Estimated by a model fitted to DFT

## m-HfO2, Mo_Hf–Va_Hf pair
surrogate HSE06 results
remark: shallow levels aren't counted
(−3/−4) CTL above the VBM: 4.36 eV

## tetragonal ZrO2, interstitial B (B_i) diffusion, q = -1
estimated r2SCAN results
migration barrier: 1.46 eV

## 3C-SiC, interstitial As (As_i) diffusion, q = -1
surrogate HSE06 results
migration barrier: 1.87 eV

## theta-Al2O3 (C2/m), C_Al–Nb_Al pair
ML-estimated HSE06 results
remark: shallow levels aren't counted
(+1/0) CTL below the CBM: 2.38 eV